Properties predicted by machine learning for real and hypothetical materials.

Compound, Space group, Functional, Electron mass (in the ab plane) [m_e]
CaCu2SnS4, I-42m, ML-r2SCAN meta-GGA, 0.243